Machine-learning estimates, not calculations

compound; method; remark; work of separation [J/m²]
Fm-3m Pb(100) on P63/mmc Zr2InN(10-10); ML-r2SCAN+rVV10; -; 1.3
cubic LaAlO3 (110)/CaPtO3 (110) stack; ML-r2SCAN+rVV10; -; 3.9
TiRu (100)/Ag2GeS3 (010) stack; ML-r2SCAN+rVV10; this method failed a lab check: work of separation; 3.4
HgF2 (110)/ZnWO4 (010) stack; ML-r2SCAN+rVV10; -; 0.7
Ti2C (100)/Fe (100) stack; ML-r2SCAN+rVV10; -; 3.6
In2Si2O7 (010)/YAlO3 (001) stack; ML-r2SCAN+rVV10; -; 1.8
Hf (0001)/KTaO3 (110); ML-r2SCAN+rVV10; this method failed a lab check: a work of adhesion's change between two substrates; 2.3
Cu (111)/NaNO3 (0001) stack; ML-r2SCAN+rVV10; this method failed a lab check: work of separation; 0.4